Estimated by a model fitted to DFT

ML-predicted r2SCAN+rVV10 run on ferroelectric orthorhombic ZrO2(100)/triclinic HfZrO4(001) [baddeleyite (001)] interface finished: interfacial work of separation = 3.56 J/m2
ML-predicted r2SCAN+rVV10 run on cubic Fe(110)/cubic Si(111) interface (remark: this method failed a lab check: work of separation) finished: interfacial work of separation = 3.29 J/m2
ML-predicted r2SCAN+rVV10 run on orthorhombic SrSnO3(001)/tetragonal AlInAs2(100) [zincblende (110)] interface finished: interfacial work of separation = 1.97 J/m2
ML-predicted r2SCAN+rVV10 run on Cu2O(111) (cuprite structure) with a Re(0001) overlayer (remark: this method failed a lab check: a work of adhesion's change between two substrates) finished: interfacial work of separation = 2.89 J/m2
ML-predicted r2SCAN+rVV10 run on Cr(110) on MoN-ended MoN(11−20) (δ-MoN structure) (remark: this method has passed no lab check, and failed one on pairs that react) finished: interfacial work of separation = 4.02 J/m2
ML-predicted r2SCAN+rVV10 run on P6/mmm AlB2(10-11) on P63/mmc LiNbO2(0001) (remark: this method failed a lab check: work of separation) finished: interfacial work of separation = 0.82 J/m2
ML-predicted r2SCAN+rVV10 run on Fe(110) on LaPO4(001) (monazite structure) (remark: this method failed a lab check: a work of adhesion's change between two substrates) finished: interfacial work of separation = 1.05 J/m2
ML-predicted r2SCAN+rVV10 run on β-WP2(010)/tetragonal Ca3BN3(110) interface (remark: this method failed a lab check: work of separation) finished: interfacial work of separation = 1.32 J/m2
ML-predicted r2SCAN+rVV10 run on In(101) on Ti-ended TiB2(0001) (aluminium diboride structure) (remark: this method has passed no lab check, and failed one on pairs that react) finished: interfacial work of separation = 3.38 J/m2
ML-predicted r2SCAN+rVV10 run on orthorhombic FeAl6(001)/hexagonal MoS2(0001) interface (remark: this method failed a lab check: work of separation) finished: interfacial work of separation = 0.7 J/m2
ML-predicted r2SCAN+rVV10 run on C40 NbGe2(10-11)/cubic Mo3Ge(100) interface finished: interfacial work of separation = 3.91 J/m2
ML-predicted r2SCAN+rVV10 run on tetragonal TaP(101)/zinc-blende AlSb(100) interface (remark: this method failed a lab check: work of separation) finished: interfacial work of separation = 2.16 J/m2
ML-predicted r2SCAN+rVV10 run on Cr(110) on LiF(110) (rock salt structure) (remark: this method failed a lab check: a work of adhesion's change between two substrates) finished: interfacial work of separation = 0.93 J/m2
ML-predicted r2SCAN+rVV10 run on orthorhombic PdGe(101)/cubic KMgF3(100) interface (remark: this method failed a lab check: work of separation) finished: interfacial work of separation = 0.46 J/m2
ML-predicted r2SCAN+rVV10 run on Pmc21 AlInN2(010) [wurtzite (10-10)] on Pmn21 AgCd2GaS4(110) finished: interfacial work of separation = 1.14 J/m2
ML-predicted r2SCAN+rVV10 run on Pnma SrHfO3(010) on Fd-3m ZnCr2O4(100) finished: interfacial work of separation = 2.26 J/m2
ML-predicted r2SCAN+rVV10 run on Pm-3n Nb3Ge(100) on Fm-3m InTe(111) finished: interfacial work of separation = 2.49 J/m2
ML-predicted r2SCAN+rVV10 run on P4132 Ta3Al2C(110) on Fm-3m Na2Se(110) (remark: this method failed a lab check: work of separation) finished: interfacial work of separation = 1.14 J/m2
ML-predicted r2SCAN+rVV10 run on cubic HfN(100)/monoclinic Nb2Se3(10-1) interface finished: interfacial work of separation = 1.51 J/m2
ML-predicted r2SCAN+rVV10 run on cubic AuZn(100)/tetragonal GeO2(100) interface (remark: this method failed a lab check: work of separation) finished: interfacial work of separation = 1.65 J/m2
ML-predicted r2SCAN+rVV10 run on L12 ScRh3(100)/cubic Na2S(111) interface (remark: this method failed a lab check: work of separation) finished: interfacial work of separation = 0.82 J/m2
ML-predicted r2SCAN+rVV10 run on cubic LiZn(100)/cubic PbSe(110) interface (remark: this method failed a lab check: work of separation) finished: interfacial work of separation = 0.94 J/m2
ML-predicted r2SCAN+rVV10 run on Fm-3m TiN(100) on Pnma SrHfO3(101) (remark: this method failed a lab check: work of separation) finished: interfacial work of separation = 2.33 J/m2
ML-predicted r2SCAN+rVV10 run on orthorhombic V3B4(001)/cubic BeS(100) interface (remark: this method failed a lab check: work of separation) finished: interfacial work of separation = 2.38 J/m2
ML-predicted r2SCAN+rVV10 run on C15 LuIr2(111)/rutile IrO2(101) interface finished: interfacial work of separation = 4.63 J/m2
ML-predicted r2SCAN+rVV10 run on Sc(0001) on Ta-ended TaN(10−11) (tungsten carbide structure) (remark: this method has passed no lab check, and failed one on pairs that react) finished: interfacial work of separation = 3.71 J/m2
ML-predicted r2SCAN+rVV10 run on cubic HoTl(110)/monoclinic Y2Si2O7(110) interface (remark: this method failed a lab check: work of separation) finished: interfacial work of separation = 1.33 J/m2
ML-predicted r2SCAN+rVV10 run on Bi2O3(−101) (bismite structure) with an AgMg(110) overlayer (remark: this method failed a lab check: a work of adhesion's change between two substrates) finished: interfacial work of separation = 1.04 J/m2
ML-predicted r2SCAN+rVV10 run on rock-salt ErAs(100)/tetragonal ZrAl3(001) interface finished: interfacial work of separation = 2.01 J/m2
ML-predicted r2SCAN+rVV10 run on tetragonal NbP(103)/hexagonal LaCu2(0001) interface finished: interfacial work of separation = 2.64 J/m2
ML-predicted r2SCAN+rVV10 run on tetragonal SrS2(112)/orthorhombic SiSe2(110) interface finished: interfacial work of separation = 0.34 J/m2
ML-predicted r2SCAN+rVV10 run on tetragonal TiAl(110)/fcc Pd(100) interface finished: interfacial work of separation = 5.59 J/m2